Estimated by a model fitted to DFT

When cubic ThN(100) grown on tetragonal CaMoO4(001) is calculated with ML-r2SCAN+rVV10 (remark: this method failed a lab check: work of separation), the work of interfacial separation is 1.9 J/m².
We ran ML-r2SCAN+rVV10 on hexagonal Ru2B3(10-12) grown on cubic SrHg(100) and found that its work of interfacial separation is 2.6 J/m².
We ran ML-r2SCAN+rVV10 on tetragonal Ta3B2(100) grown on rhombohedral BaGeF6(11-20) (remark: this method failed a lab check: work of separation) and found that its work of interfacial separation is 1 J/m².
We ran ML-r2SCAN+rVV10 on Ru(0001) on Mo2N(100) (anti-anatase structure) (remark: this method has passed no lab check, and failed one on pairs that react) and found that its work of separation (WoS) is 4.3 J/m².
When cubic MgSe2(100) grown on tetragonal ZnF2(110) is calculated with ML-r2SCAN+rVV10, the work of interfacial separation is 1 J/m².
We ran ML-r2SCAN+rVV10 on P42/mcm AgTaF6(001) on Pcca BiGaO3(100) and found that its work of interfacial separation is 0.8 J/m².
When rhombohedral Cr2O3(01-12) grown on hexagonal AlN(11-20) is calculated with ML-r2SCAN+rVV10, the work of interfacial separation is 3.7 J/m².
When Pnma SrNbO3(010) on I4/mmm In(101) is calculated with ML-r2SCAN+rVV10, the work of interfacial separation is 1.2 J/m².